formula & method & remark & static dielectric constant \\
\hline
a-Se$_{67}$Ta$_{24}$As$_{9}$ & ML-DFT-r2SCAN & a learned potential made the glass & 15 \\
a-Ge$_{44}$W$_{27}$S$_{24}$Se$_{5}$ & ML-DFT-r2SCAN & a learned potential made the glass & 19 \\
a-Co$_{38}$As$_{32}$S$_{16}$Te$_{14}$ & ML-DFT-r2SCAN & a learned potential made the glass & 19 \\
a-Se$_{50}$Si$_{26}$Te$_{24}$ & ML-DFT-r2SCAN & a learned potential made the glass & 8 \\
a-S$_{62}$Si$_{23}$Sb$_{15}$ & ML-DFT-r2SCAN & a learned potential made the glass & 8 \\
a-Ge$_{50}$Se$_{36}$Ga$_{14}$ & ML-DFT-r2SCAN & a learned potential made the glass & 19 \\
a-Se$_{65}$Mg$_{32}$S$_{3}$ & ML-DFT-r2SCAN & a learned potential made the glass & 11 \\
a-GeO$_{2}$-Ga$_{2}$O$_{3}$-ZnO (20.5 mol% ZnO and 13.6 mol% Ga$_{2}$O$_{3}$, balance GeO$_{2}$) & ML-DFT-r2SCAN & a learned potential made the glass & 9 \\
a-Zn$_{0.66}$Ga$_{0.25}$In$_{0.09}$O$_{1.17}$ & ML-DFT-r2SCAN & a learned potential made the glass & 13 \\
amorphous B58C19Si17H6 at 2.748 g/cm³ & ML-DFT-r2SCAN & a learned potential made the glass & 18 \\
amorphous Sr68Ga21Si7In4 oxide & ML-DFT-r2SCAN & a learned potential made the glass & 13 \\
a-HfO$_{2}$-SiO$_{2}$-SrO (27 mol% SiO$_{2}$ and 4 mol% SrO, balance HfO$_{2}$) & ML-DFT-r2SCAN & a learned potential made the glass & 13 \\
amorphous Nb$_{2}$O$_{5}$/TiO$_{2}$-doped GeO$_{2}$ (11.7 mol% Nb$_{2}$O$_{5}$ and 5.6 mol% TiO$_{2}$) & ML-DFT-r2SCAN & a learned potential made the glass & 8 \\
a-Ge$_{64}$Te$_{20}$Sb$_{10}$As$_{6}$ & ML-DFT-r2SCAN & a learned potential made the glass & 28 \\
amorphous Cu72Sn19Ni9 oxide & ML-DFT-r2SCAN & a learned potential made the glass & 14 \\
a-B$_{2}$O$_{3}$-MgO-Y$_{2}$O$_{3}$-TiO$_{2}$ (26.2 mol% MgO, 11.5 mol% Y$_{2}$O$_{3}$ and 9.8 mol% TiO$_{2}$, balance B$_{2}$O$_{3}$) & ML-DFT-r2SCAN & a learned potential made the glass & 8 \\
a-Si$_{30}$Se$_{28}$Te$_{21}$S$_{21}$ & ML-DFT-r2SCAN & a learned potential made the glass & 6.6 \\
a-Ta$_{0.64}$Hf$_{0.36}$O$_{1.09}$N$_{0.82}$ & ML-DFT-r2SCAN & a learned potential made the glass & 25 \\
a-As$_{58}$Ge$_{32}$Se$_{10}$ & ML-DFT-r2SCAN & a learned potential made the glass & 19 \\
a-Sn$_{0.2}$Se$_{0.8}$ & ML-DFT-r2SCAN & a learned potential made the glass & 11 \\
amorphous In38Sn28Ge27Si7 oxide & ML-DFT-r2SCAN & a learned potential made the glass & 13 \\
a-Se$_{59}$Sb$_{25}$Ge$_{12}$S$_{4}$ & ML-DFT-r2SCAN & a learned potential made the glass & 17 \\
a-SnO$_{2}$-K$_{2}$O-SiO$_{2}$ (25.3 mol% SiO$_{2}$ and 14.9 mol% K$_{2}$O, balance SnO$_{2}$) & ML-DFT-r2SCAN & a learned potential made the glass & 10 \\
a-HfO$_{2}$-SiO$_{2}$-Ta$_{2}$O$_{5}$-ZrO$_{2}$ (17.2 mol% SiO$_{2}$, 11.8 mol% ZrO$_{2}$ and 7.5 mol% Ta$_{2}$O$_{5}$, balance HfO$_{2}$) & ML-DFT-r2SCAN & a learned potential made the glass & 16 \\
a-Nb$_{2}$O$_{5}$-Al$_{2}$O$_{3}$-Ta$_{2}$O$_{5}$ (40 mol% Al$_{2}$O$_{3}$ and 15 mol% Ta$_{2}$O$_{5}$, balance Nb$_{2}$O$_{5}$) & ML-DFT-r2SCAN & a learned potential made the glass & 15 \\
a-Nb$_{2}$O$_{5}$-Al$_{2}$O$_{3}$-HfO$_{2}$ (18.2 mol% HfO$_{2}$ and 10 mol% Al$_{2}$O$_{3}$, balance Nb$_{2}$O$_{5}$) & ML-DFT-r2SCAN & a learned potential made the glass & 20 \\
a-In$_{2}$O$_{3}$-Al$_{2}$O$_{3}$-SnO$_{2}$ (33.3 mol% SnO$_{2}$ and 22.5 mol% Al$_{2}$O$_{3}$, balance In$_{2}$O$_{3}$) & ML-DFT-r2SCAN & a learned potential made the glass & 14 \\
a-Al$_{0.94}$La$_{0.06}$O$_{1.5}$ & ML-DFT-r2SCAN & a learned potential made the glass & 10 \\
amorphous Te oxynitride with 46% N & ML-DFT-r2SCAN & a learned potential made the glass & 23 \\
a-MgO-In$_{2}$O$_{3}$-ZnO (23.5 mol% In$_{2}$O$_{3}$ and 13.6 mol% ZnO, balance MgO) & ML-DFT-r2SCAN & a learned potential made the glass & 13 \\
a-Si$_{0.96}$Zr$_{0.04}$O$_{0.43}$N$_{1.05}$ & ML-DFT-r2SCAN & a learned potential made the glass & 8 \\
a-SiO$_{2}$-B$_{2}$O$_{3}$-HfO$_{2}$ (26.6 mol% HfO$_{2}$ and 15.6 mol% B$_{2}$O$_{3}$, balance SiO$_{2}$) & ML-DFT-r2SCAN & a learned potential made the glass & 5.8 \\